Machine-learning estimates, not calculations

Compound	Functional	Remark	Work of separation per unit area [J/m^2]
AuZn(100) grown on RbBr(100)	ML-estimated r2SCAN+rVV10	this method failed a lab check: work of separation	0.4
BeO(101̄0) grown on SnTe(111)	ML-estimated r2SCAN+rVV10	-	0.35
GaSb(110) grown on GaO₂H(100)	ML-estimated r2SCAN+rVV10	-	0.49
Cs(100) grown on Au(100)	ML-estimated r2SCAN+rVV10	-	1.32